Estimates for ideal, clean interfaces

## HoHg(111) on top of HoMg(100)
ML-r²SCAN+rVV10 results
work of separation: 2.32 J/m²

## CuS<sub>2</sub>(110) on top of NiGe(101)
ML-r²SCAN+rVV10 results
work of separation: 1.67 J/m²

## Ti<sub>2</sub>AlC(0001) on top of hexagonal Si<sub>3</sub>N<sub>4</sub>(10-10)
ML-r²SCAN+rVV10 results
remark: this method failed a lab check: work of separation
work of separation: 4.21 J/m²

## film of Li(110) on IrO<sub>2</sub>(110)
ML-r²SCAN+rVV10 results
remark: this method has passed no lab check, and failed one on pairs that react
work of separation: 3.49 J/m²

## ZrGe<sub>2</sub>(010) on top of Li<sub>3</sub>N(11-20)
ML-r²SCAN+rVV10 results
remark: this method failed a lab check: work of separation
work of separation: 2.14 J/m²

## Mo<sub>3</sub>B<sub>2</sub>(201) on top of Ni<sub>3</sub>Se<sub>2</sub>(10-11)
ML-r²SCAN+rVV10 results
work of separation: 2.48 J/m²

## Cu(100) on top of TmOI(001)
ML-r²SCAN+rVV10 results
remark: this method failed a lab check: work of separation
work of separation: 0.6 J/m²

## Hf(10-10) on top of Nb<sub>2</sub>B<sub>3</sub>(010)
ML-r²SCAN+rVV10 results
work of separation: 4.4 J/m²